Machine-learning estimates, not calculations

{"compound": "gallium(III) phosphide", "system": "substitutional tellurium on the phosphorus site complexed with substitutional fluorine on the phosphorus site", "method": "ML-predicted HSE06", "E_b (neutral pair from neutral constituents, positive means attraction) [eV]": 1.21}
{"compound": "IGZO", "space_group": "P2/m", "system": "substitutional sulfur on the oxygen site complexed with substitutional nitrogen on the oxygen site, chemically ordered alloy", "method": "ML-HSE06", "E_b (neutral pair from neutral constituents, positive means attraction) [eV]": 0.05}
{"compound": "CuAu-type In0.5Ga0.5As", "system": "substitutional magnesium on the indium site complexed with substitutional lithium on the indium site, chemically ordered alloy", "method": "estimated HSE06", "E_b (Li_{In}²⁻ + Mg_{In}⁻ -> (Li_{In}–Mg_{In})³⁻, positive means attraction) [eV]": -0.61}
{"compound": "fluorite-type calcium fluoride", "space_group": "Fm-3m", "system": "vanadium hopping between interstitial positions, +2 charge state", "method": "ML-estimated HSE06", "migration barrier [eV]": 2.42}
{"compound": "orthorhombic nickel monosilicide", "space_group": "Pnma", "system": "vacancy-mediated fluorine diffusion on the nickel sublattice", "method": "ML-r2SCAN", "migration barrier [eV]": 2.1}
{"compound": "3C-silicon carbide", "system": "substitutional oxygen on the carbon site complexed with substitutional gallium on the carbon site", "method": "surrogate HSE06", "E_b (Ga_{C}⁻ + O_{C}²⁺ -> (Ga_{C}–O_{C})⁺, positive means attraction) [eV]": 1.4}
{"compound": "cuprite copper(I) oxide", "system": "substitutional tungsten on the copper site complexed with substitutional calcium on the copper site", "method": "estimated HSE06", "E_b (Ca_{Cu}⁺ + W_{Cu}⁰ -> (Ca_{Cu}–W_{Cu})⁺, positive means attraction) [eV]": 0.25}
{"compound": "gallium(III) nitride", "system": "interstitial lithium complexed with interstitial fluorine", "method": "estimated HSE06", "E_b (F_{i}⁻ + Li_{i}⁺ -> (F_{i}–Li_{i})⁰, positive means attraction) [eV]": 0.91}
{"compound": "sinoite (disilicon dinitride oxide)", "system": "interstitial iron complexed with substitutional aluminum on the silicon site", "method": "surrogate HSE06", "remark": "shallow levels aren't counted", "ε(+/0) − E_v [eV]": 1.43}
{"compound": "beta-silicon nitride", "system": "substitutional zirconium on the silicon site complexed with substitutional zinc on the silicon site", "method": "ML-predicted HSE06", "remark": "shallow levels aren't counted", "E_c − ε(2−/3−) [eV]": 0.19}
{"compound": "anatase TiO2", "space_group": "I41/amd", "system": "Na on Ti's site next to S on O's site", "method": "ML-estimated HSE06", "E_b (neutral pair from neutral constituents, positive means attraction) [eV]": 3.52}
{"compound": "bixbyite yttria", "system": "substitutional indium on the yttrium site complexed with substitutional arsenic on the yttrium site", "method": "ML-estimated HSE06", "E_b (As_{Y}⁰ + In_{Y}⁰ -> (As_{Y}–In_{Y})⁰, positive means attraction) [eV]": 0.24}
{"compound": "beta-gallium(III) oxide", "system": "interstitial nitrogen complexed with substitutional tellurium on the oxygen site", "method": "estimated HSE06", "remark": "shallow levels aren't counted", "ε(+/0) − E_v [eV]": 2.56}
{"compound": "argutite (germania)", "system": "interstitial manganese complexed with substitutional yttrium on the germanium site", "method": "ML-estimated HSE06", "remark": "shallow levels aren't counted", "E_c − ε(+/0) [eV]": 0.91}
{"compound": "zinc(II) selenide", "system": "manganese hopping between interstitial positions, +3 charge state", "method": "ML-predicted r2SCAN", "migration barrier [eV]": 0.88}
{"compound": "C", "space_group": "Fd-3m", "system": "Si migration by the interstitial mechanism, diamond-cubic, charge +2", "method": "ML-estimated r2SCAN", "migration barrier [eV]": 2.56}